Rough figures, taken from calculations and perturbed at random.

Turning to the F_O–Ca_Hf center in monoclinic hafnium oxide (P2_1/c, No. 14) (remark: the host may rearrange around Ca_Hf(0)), the approximate hybrid DFT (HSE06) Eb for neutral pair from neutral constituents (positive if bound) amounts to about 4.6 eV.
[approximate hybrid DFT (HSE06)] The Eb for neutral pair from neutral constituents (positive if bound) for the H_i–H_i center in α-tin monoxide is 1.21 eV.
The Eb for neutral pair from neutral constituents (positive if bound) obtained with approximate hybrid DFT (HSE06) for the O_N–Hf_Al center in wurtzite aluminum nitride (P6_3mc, No. 186) is about 1.26 eV.
The approximate hybrid DFT (HSE06) data give the Eb for neutral pair from neutral constituents (positive if bound) for the Vac_Ga–C_N center in wurtzite gallium nitride (remark: C_N–v_Ga(0) can rearrange into a lower defect; C_N–v_Ga can rearrange into a lower defect) as about 2.7 eV.
Evaluating the Eb for neutral pair from neutral constituents (positive if bound) for the F_N–C_Ga center in wurtzite gallium nitride with approximate hybrid DFT (HSE06) gives 2.25 eV.
Next is the P_Si–Al_Si center in 3C-silicon carbide (remark: Al_Si(0) may not be converged), where approximate hybrid DFT (HSE06) puts the Eb for neutral pair from neutral constituents (positive if bound) at about 2.94 eV.
